Estimates, from a fitted model

Table. ML-estimated bandgap [electron-volts].
InSe0.53S0.47 = 1.5
NaErSe$_{0.6}$S$_{1.4}$O$_{8}$ = 5.8
Pr$_{0.9}$Lu$_{0.1}$VO$_{4}$ = 3.4
Rb$_{2}$Pd$_{0.85}$Pt$_{0.15}$C$_{2}$ = 2.5
KB$_{3}$P$_{2}$SeS$_{9}$ = 3.2
Zn$_{0.84}$Be$_{0.04}$Mn$_{0.114}$Ba$_{0.006}$Se = 2.7
CdGe$_{0.06}$Sn$_{0.94}$As$_{2}$ = 0.27
Al$_{0.878}$In$_{0.122}$Sb$_{0.86}$As$_{0.14}$ = 1.5